Estimated by a model fitted to DFT

crystal, method, remark, result
HfRu(110)/RbTmO2(10-11) interface, ML-estimated r2SCAN+rVV10, this method failed a lab check: work of separation, ideal work of separation (W_sep) 1.32 J/m²
Pm-3m SrHg(111) on R-3m LiPb(01-12), ML-estimated r2SCAN+rVV10, -, ideal work of separation (W_sep) 1.08 J/m²
magnesium(10-10)/scandium chloride (0001) interface, ML-estimated r2SCAN+rVV10, this method failed a lab check: work of separation, ideal work of separation (W_sep) 0.16 J/m²
TiO2-terminated strontium titanate (001)–vanadium(110) interface, ML-estimated r2SCAN+rVV10, this method failed a lab check: a work of adhesion's change between two substrates, separation work 2.97 J/m²